| Crystal | Space group | Method | Remark | Predicted E_gap [eV] |
|---|---|---|---|---|
| Nd2Mn3Sb3O14 | No. 12 | ML-HSE06 | 4f levels left out | 2.25 |
| BeCd3Se4 | No. 38 | ML-HSE06 | - | 1.95 |